Rough figures, taken from calculations and perturbed at random.

For interstitial magnesium diffusion in yttrium(III) fluoride (Pnma, No. 62, orthorhombic, charge state +2), the migration barrier (along [0 1 0]) expected from approximate DFT-r2SCAN is about 2.10 eV.
For a bilayer with SnS2 on top of PtS2 (remark: this method failed a lab check: barrier for holes), we find the approximate r2SCAN+rVV10 with HSE06 band edges hole barrier from the lower sheet into the upper to be about 0.42 eV.
The approximate r2SCAN with HSE06 band edges value of the hole barrier for Ca5Si3 on Si(111) (remark: this method failed its lab check) is about 0.87 eV.
Approximate PBE0 puts the binding energy (positive if they attract) (C_N(0) + Si_Al(+1) → C_N–Si_Al(+1)) for a silicon dopant on an aluminum site complexed with a carbon dopant on a nitrogen site (Si_{Al}–C_{N}) in wurtzite aluminium nitride (P63mc, No. 186) at about 0.42 eV.
The approximate DFT-HSE06 functional places the binding energy (positive if they attract) (between neutral defects) for a magnesium dopant on a silicon site complexed with a chlorine dopant on a carbon site (Mg_{Si}–Cl_{C}) in 4H-carborundum at 6.25 eV.
The migration barrier (in all three dimensions) obtained with approximate DFT-HSE06 for He migration by the interstitial mechanism in ZnTe (F-43m, zinc-blende, charge 0) is about 0.85 eV.
Within the approximate DFT-r2SCAN approximation, the valence band offset (Si0.5Ge0.5 less Si) for the Si0.5Ge0.5-on-Si(110) heterojunction (remark: the alloy is an ordered stand-in) takes the value 0.3 eV.
Note on interstitial indium diffusion in gallium sesquioxide (C2/m, No. 12, β-phase, charge state +3) (remark: In r2SCAN a form with the displaced host atom further from the guest, or the host further rearranged, lies up to 0.2 eV below the lowest compact form): upper bound on the migration barrier (in all three dimensions) with approximate DFT-r2SCAN is about 1.31 eV.
For interstitial carbon diffusion in zirconium(IV) silicate (I41/amd, No. 141, zircon-type, charge state +4), the migration barrier (along [0 0 1]) at the approximate DFT-r2SCAN level of theory is 1.99 eV.
For crystalline MoW on amorphous Al2O3 with 4.5 O/nm² between them (remark: a learned potential made the glass), the unrelaxed work of separation at the approximate DFT-r2SCAN level of theory is 1.6 J/m².
Within approximate DFT-HSE06, the transition level above valence band (0/-1) for In vacancy in CuAu-I ordered InGaAs2 (P-4m2, an ordered alloy) (remark: v_In can rearrange into a lower defect) comes to 0.11 eV.
[approximate DFT-HSE06] The segregation energy (from the interior of Ge) for interstitial Li at the Ge/Si(111) interface (1.95×10¹⁴ per cm²) is -0.10 eV.
The approximate DFT-r2SCAN prediction for the top of the highest hop in which the guest moves of vacancy-mediated silicon diffusion on the hafnium sublattice in hafnium(IV) oxide (P21/c, No. 14, monoclinic, charge state -4) is 4.7 eV.
For Re in Mo at 600 K, the approximate DFT-r2SCAN free energy of segregation to grain boundaries is about -0.53 eV.
Next is Zn substituting for Al, Ga or In at the In0.5Al0.5As/In0.5Ga0.5As(001) interface (1.44×10¹⁴ per cm²), where approximate DFT-HSE06 puts the segregation energy (from the interior of In0.5Ga0.5As) at about 0.01 eV.
For the binding energy (positive if they attract) (between neutral defects) for a nitrogen dopant on an arsenic site complexed with an indium dopant on a gallium site (N_{As}–In_{Ga}) in zincblende gallium monoarsenide (F-43m, No. 216), the approximate DFT-HSE06 value is about 0.13 eV.
